{"formula": "SnV on amorphous SiO2", "xc": "ML-r2SCAN", "remark": "a learned potential made the glass; this method failed a lab check", "Φm,eff [eV]": 4.37}
{"formula": "rhombohedral Cs₃K₂CuSb₂", "sg": "R3̄m, No. 166", "case": "at 300 K", "xc": "ML-r²SCAN+rVV10", "kL (no isotope scattering) [W/(m K)]": 0.50}
{"formula": "monoclinic FeRuI₆", "sg": "Cm, No. 8", "xc": "ML-HSE06", "estimated band gap Eg [eV]": 0.91}
{"formula": "CuAu(101)–Mo-terminated Mo₃Si(110) (A15 structure) interface", "xc": "ML-r²SCAN+rVV10", "remark": "this method failed a lab check", "work of separation W_sep [J/m2]": 3.52}
{"formula": "amorphous Al₀.₆₅Y₀.₃₅", "xc": "ML-r2SCAN", "remark": "a learned potential made the glass", "energy of formation ΔEf [eV/atom]": -0.28}
{"formula": "TiN(001)–CaZrO₃(001) (orthorhombic perovskite structure) interface", "xc": "ML-r²SCAN+rVV10", "remark": "this method failed a lab check", "work of separation W_sep [J/m2]": 1.39}
{"formula": "rhombohedral SrPdCuAl", "sg": "R3m, No. 160", "xc": "ML-r2SCAN", "bulk modulus B [GPa]": 62}
{"formula": "cubic TaIn₂(331) surface", "sg": "Fd3̄m, No. 227", "xc": "ML-r²SCAN+rVV10", "γ_surf [J/m2]": 0.99}
{"formula": "InAlP (In fraction 0.8125)/InAlAs (In fraction 0.25) interface on InP(001)", "xc": "ML-HSE06 + spin-orbit coupling", "remark": "this method failed a lab check", "valence band lineup (first layer measured from the second layer) [eV]": -0.18}
{"formula": "orthorhombic Cs₂Zn₂BeTe₄", "sg": "Ibam, No. 72", "xc": "ML-r2SCAN", "bulk modulus B [GPa]": 21.3}
{"formula": "WSi₂(110)–single-layer phosphorene interface", "xc": "ML-r²SCAN+rVV10 with HSE06 band edges", "remark": "this method failed a lab check", "n-type Schottky barrier height [eV]": 0.50}
{"formula": "Al(111)–single-layer PdSe₂ interface", "xc": "ML-r²SCAN+rVV10", "energy per unit area to separate the interface into unrelaxed slabs [J/m2]": 2.28}
{"formula": "orthorhombic calcium gallate", "sg": "Pnma, No. 62", "xc": "ML-r2SCAN", "G [GPa]": 99}
{"formula": "amorphous Ge₀.₁₃Si₀.₁₄S₀.₇₃", "xc": "an ML model of a learned potential", "mass density (ρ) [g/cm3]": 1.92}
{"formula": "CdTa2Sb2O9", "sg": "Fmm2", "xc": "ML-r2SCAN", "electronic dielectric permittivity εel (r2SCAN meta-GGA)": 5.18}
{"formula": "monoclinic CsNpBS₄(010) surface", "sg": "P2₁/m, No. 11", "xc": "ML-r2SCAN", "ionisation energy [eV]": 4.48}
{"formula": "HgCdS (Hg fraction 0.1875)/InAlAs (In fraction 0.375) interface on GaSb(110)", "xc": "ML-HSE06 + spin-orbit coupling", "remark": "this method failed a lab check", "conduction band lineup (second layer measured from the first layer) [eV]": 0.53}
{"formula": "Zn2BeO3", "sg": "Imm2", "case": "Li on Be's site", "xc": "ML-DD-RSH-CAM", "remark": "further charges may be stable", "acceptor level (0/1−) above Ev [eV]": 1.53}
{"formula": "largely disordered LuW on amorphous HfO2 with 2 O/nm² between them", "xc": "ML-r2SCAN", "remark": "a learned potential made the glass", "work per unit area to separate the interface without relaxation [J/m2]": 4.33}
{"formula": "NiZrF6", "sg": "P3m1", "xc": "ML-r²SCAN+U", "hole effective mass mp* [m₀]": 27.4}
{"formula": "amorphous Zn₀.₃₃Si₀.₀₆Se₀.₆₁", "xc": "ML-r²SCAN+rVV10", "remark": "a learned potential made the glass", "mass density (ρ) [g/cm3]": 4.47}
{"formula": "amorphous As46Zn22Ga17Al15 oxide", "xc": "ML-r2SCAN", "remark": "a learned potential made the glass", "ε(0)": 9.5}
{"formula": "rhombohedral ZnCrN₂", "sg": "R3̄m, No. 166", "xc": "ML-HSE06", "estimated band gap Eg [eV]": 0.00}
{"formula": "tetragonal Sc₄AgZn₅", "sg": "P4/mmm, No. 123", "xc": "ML-r2SCAN", "G [GPa]": 44.4}
{"formula": "amorphous Bi64Si24Hf12 oxide", "xc": "ML-r2SCAN", "remark": "a learned potential made the glass", "ε(0)": 20.2}
{"formula": "monoclinic CuZrInSe₃", "sg": "Cm, No. 8", "case": "Va(Cu)", "xc": "ML-r²SCAN with HSE06 band edges", "remark": "further charges may be stable", "acceptor level (0/1−) above Ev [eV]": 0.00}
{"formula": "Zr3Ta on amorphous ZrO2", "xc": "ML-r2SCAN", "remark": "a learned potential made the glass; this method failed a lab check", "Φm,eff [eV]": 3.73}
{"formula": "triclinic Ti₇Si₃", "sg": "P1̄, No. 2", "xc": "ML-r2SCAN", "electrical resistivity at 300 K [uOhm cm]": 148}
{"formula": "InSe(0001) [P6₃/mmc] deposited on cubic SrTiO₃(100)", "xc": "ML-r²SCAN+rVV10", "remark": "this method failed a lab check", "work of separation W_sep [J/m2]": 0.36}
{"formula": "Fm-3m Co2MnGe(100) on Fd-3m CoAl2O4(100)", "xc": "ML-r²SCAN+rVV10 with HSE06 band edges", "remark": "this method failed a lab check", "n-type Schottky barrier height [eV]": 3.01}
{"formula": "monoclinic Cs₅Mg₅Sb₅Te₉Se₆", "sg": "C2/m, No. 12", "xc": "ML-r²SCAN+rVV10", "remark": "without LO-TO splitting", "highest phonon wavenumber at q = 0 (without LO–TO splitting) [1/cm]": 306}
{"formula": "orthorhombic Ba₉Sb₂Te₆", "sg": "Cmcm, No. 63", "case": "neutral Va(Te), Te-rich", "xc": "ML-r²SCAN+rVV10", "formation energy [eV]": 4.41}